It is known that Zr₂Te₂As has an ML-estimated electrical resistivity of 120 μΩ cm.

It is known that Er(PtGe)₂ has an ML-estimated electrical resistivity of 59 μΩ cm.